According to an ML model of a dielectric-dependent hybrid with spin–orbit coupling, SrSn0.25Ti0.75O3/BiInO3 on KTaO3(001) (remark: this method failed a lab check) has a conduction band discontinuity ΔE_c (positive if higher in BiInO3) of 0.68 eV.

According to ML-DFT-r2SCAN, Au6Ni5Pt in P2/m has a formation energy of 0.07 eV per atom.

According to ML-DFT-HSE06, Au on Ca's site in CsCaInSb4Pb2S11 in C2/c (remark: further charges may be stable) has a charge-state transition level (0/-) referenced to the VBM of 0.50 eV.

According to ML-HSE06+D3, GaTeCl in Pnnm has a formation energy of -0.82 eV per atom.

According to ML-DFT-r2SCAN, Ga7La10Mg14Ni8Pt7Zn3 in I4mm has a plasma energy of 2.77 eV.

According to ML-r2SCAN+rVV10, amorphous SiC0.314N0.647 (ρ = 2.741 g/cm³) (remark: a learned potential made the glass) has an E of 232 GPa.

At the ML-r2SCAN+rVV10 level, CuAu(101) on a rhombohedral trifluoride-type AlF3(10−10) substrate (remark: this method failed a lab check) shows an ideal work of separation of 0.24 J/m^2.

At the ML-DFT-r2SCAN level, the neutral O vacancy in BaMg3O4 in Aem2 (μ_O at the O-rich limit) shows a defect formation enthalpy ΔH_f of 6.38 eV.